Crystal & Symmetry & Functional & Result \\
\hline
YMgSb$_4$Pt$_8$ & #8 & ML-r²SCAN & intraband plasma frequency 2.95 eV \\
Ti$_2$Br$_2$N & #164 & ML-r²SCAN & intraband plasma energy at the r2SCAN level 2.59 eV \\
La$_6$YGa$_2$ & #17 & ML-r²SCAN & intraband plasma frequency 1.51 eV \\
Y$_3$Co$_2$B$_2$O$_3$ & #139 & ML-r²SCAN & intraband plasma frequency 2.98 eV \\
YVCr & #74 & ML-r²SCAN & intraband plasma frequency 2.27 eV \\
CaRuAl$_{11}$ & #12 & ML-r²SCAN & intraband plasma frequency 4.97 eV \\
LaCaInSn & #38 & ML-r²SCAN & intraband plasma frequency 2.34 eV \\
Ca$_2$Si$_2$Ge$_2$Pt$_3$Au & #99 & ML-r²SCAN & intraband plasma frequency 5.02 eV \\
Fe$_5$Zn$_2$Ga & #139 & ML-r²SCAN & intraband plasma frequency 4.89 eV \\
YNbNi$_{10}$B$_6$Pt & #164 & ML-r²SCAN & intraband plasma frequency 3.22 eV \\
Ba$_6$MgIn$_2$ & #12 & ML-r²SCAN & intraband plasma frequency 1.63 eV \\
Mn$_9$Ga$_5$Al$_2$ & #123 & ML-r²SCAN & intraband plasma frequency 3.25 eV \\
NaBaSi & #227 & ML-r²SCAN & intraband plasma frequency 2.35 eV \\
Mo$_3$B$_2$ & #127 & ML-r2SCAN, from the Fermi surface & directionally averaged Drude plasma energy 5.86 eV \\
Ba$_4$GeN & #88 & ML-r²SCAN & intraband plasma frequency 1.28 eV \\
EuOs$_4$B$_4$ & #86 & ML-r²SCAN & intraband plasma frequency 1.83 eV \\
Nb5Mg & Cmmm & ML-r²SCAN & intraband plasma frequency 4.54 eV \\
Sc$_{12}$Co$_6$Hf & #204 & ML-r²SCAN & intraband plasma frequency 1.48 eV \\
Hf$_2$NbTc$_3$ & #123 & ML-r²SCAN & intraband plasma frequency 6.11 eV \\
P8Zr & Immm & ML-r²SCAN & intraband plasma frequency 3.26 eV \\
La$_3$Ga$_6$Co$_2$Ir$_3$Pt & #148 & ML-r²SCAN & intraband plasma frequency 2.32 eV \\
In$_3$Cu$_3$Ni$_2$Sb$_9$WS$_3$ & #11 & ML-r2SCAN+rVV10 & intraband plasma frequency 2.13 eV \\
TaZn6 & Fm-3m & ML-r²SCAN & intraband plasma frequency 4.45 eV \\
Zr$_{21}$ScCu$_4$B$_{28}$P$_9$ & #46 & ML-r²SCAN & intraband plasma frequency 2.56 eV \\